## monoclinic Ga₃AlN₄ (Cm)
ML-DFT (r2SCAN) results
conduction-band effective mass: 0.223 m_0

## BaSrInSbO6 (P-1)
ML-r2SCAN+rVV10 results
conduction-band effective mass: 0.32 m_0

## trigonal SrCa₂P₂ (P-3m1)
ML-DFT (r2SCAN) results
conduction-band effective mass: 0.70 m_0

## tetragonal NaZnVO₄ (I-4)
ML-DFT (r2SCAN) results
conduction-band effective mass: 3.6 m_0

## Ra4SnSiS8 (Pmc21)
ML-r2SCAN+rVV10 results
conduction-band effective mass: 0.71 m_0

## orthorhombic TeAs₄Se₇ (Fmm2)
ML-hybrid DFT (HSE06) results
conduction-band effective mass: 0.39 m_0

## C13H11ClNaN3 (Cmc21)
ML-r2SCAN+rVV10 results
conduction-band effective mass: 4.8 m_0

## tetragonal CsMg₄Sb₃ (P4/mmm)
ML-r2SCAN+rVV10 results
conduction-band effective mass: 0.36 m_0

## tetragonal Al₇CuF₂₄ (P4₂/mnm)
ML-DFT (r2SCAN) results
conduction-band effective mass: 8.3 m_0

## tetragonal La₃Pa₂Ge₅SbO₂₂ (I-4m2)
ML-DFT (r2SCAN) results
conduction-band effective mass: 25.3 m_0

## ZrTiPt2Sn2 (Pm)
ML-DFT (r2SCAN) results
conduction-band effective mass: 1.03 m_0

## monoclinic NaLi₃Si₄O₁₀ (C2/m)
ML-r2SCAN+rVV10 results
conduction-band effective mass: 0.55 m_0